Estimates for ideal, clean interfaces

crystal, method, remark, work of separation per unit area [J/m^2]
RuAl(100) on HfSiO4(110), estimated r2SCAN+rVV10, this method failed a lab check: work of separation, 1.6
Y2C3(110) on Ni(110), estimated r2SCAN+rVV10, -, 3.5